1. Ca2TlPb5 [Pbam, No. 55]: ML-r2SCAN+rVV10 estimated band gap 0.00 eV
2. Zn2C [Cmmm, No. 65]: ML-r²SCAN estimated band gap 0.00 eV
3. CsSbSe [Cmcm, No. 63]: ML-r2SCAN+rVV10 estimated band gap 0.44 eV
4. BaZn3(NH2)3BrF4 [P1, No. 1]: ML-r²SCAN estimated band gap 3.91 eV
5. Ca3Tm2Zr5N10 [C2/m, No. 12]: ML-r²SCAN (remark: 4f levels left out) estimated band gap 0.00 eV
6. CsPbBrF8 [P4/mbm, No. 127]: ML-r2SCAN+rVV10 estimated band gap 3.40 eV
7. RaZnH4 [Ama2, No. 40]: ML-r²SCAN estimated band gap 3.44 eV
8. MnSiGePt9 [Pna21, No. 33]: ML-r²SCAN estimated band gap 0.00 eV
9. Sr2LaIr [Amm2, No. 38]: ML-r2SCAN+rVV10 estimated band gap 0.00 eV
10. Cu5SiSnSb3Pt5 [P4/mmm, No. 123]: ML-r²SCAN estimated band gap 0.00 eV
11. Hf6PtAs2 [P-62m, No. 189]: ML-r²SCAN estimated band gap 0.00 eV
12. BaSrZnTe3 [Pnma, No. 62]: ML-r2SCAN+rVV10 estimated band gap 1.68 eV